Machine-learning estimates, not calculations

At the estimated HSE06 level, V_Si–P_C in 4H-carborundum in P63mc, #186 (remark: shallow levels aren't counted) shows a (2-/3-) defect level above the top of the valence band of 2.78 eV. According to ML-HSE06, N_O–Cd_Si in disilicon dinitride oxide (Si2N2O) in Cmc21, #36 (remark: shallow levels aren't counted) has a (2+/1+) defect level above the top of the valence band of 0.79 eV. According to surrogate HSE06, Mn_i–Be_i in hexagonal germanium oxide (remark: shallow levels aren't counted) has a (2+/1+) defect level above the top of the valence band of 3.14 eV. According to ML-predicted HSE06, Hf_Mo–Ag_Mo in molybdenite (molybdenum(IV) sulfide) in P63/mmc, #194 (remark: shallow levels aren't counted) has an acceptor ionization energy (0/1-) of 0.07 eV.